Estimates, from a fitted model

compound | ML-estimated Debye temperature θ_D [K]
NbAl2: 526
B$_4$O: 1298
AgHfRbS$_3$: 205
Al1.32Co0.68: 574
Ta$_2$CBr: 259
Ir$_{0.8645}$S$_{0.0455}$Se$_2$: 254
NiLaAsSe: 259
CoNaSb: 229
Cd$_2$CsSe$_2$: 153
V$_3$N$_2$: 672
Sr$_{0.92}$Fe$_4$Sb$_{7.3}$Sn$_{4.7}$ (space group Im-3): 263
HgFe$_3$Se$_4$: 176
AuGe$_2$As$_3$: 245
Sr2MnZn2AsPO2: 270
AlSn$_2$La: 235
LaCuGa$_{2.3}$Sn$_{0.7}$: 305